Estimates, from a fitted model

Columns: ML-estimated elastic stiffness constant C44 [gigapascals]; ML-estimated Debye temperature θ_D [K]
Li0.37In1.63: 9.3 150
Cl18I9Se3Tm: 6.1 120
Mn0.294Cr0.686Mg0.01Ca0.01CO3 (R-3c, no. 167): 47.1 560
CuF3Li: 36.2 420
Eu3Cr2: 12.2 150
Ag0.99Au0.01 (Fm-3m, no. 225): 47.7 220
ClSn: 12.3 160
Ge0.91Au0.09: 29.4 270